Estimated by a model fitted to DFT

the cubic ScB12(110)/tetragonal V8N(100) interface was studied in surrogate r2SCAN+rVV10, where its work of interfacial separation equals 6 J m⁻².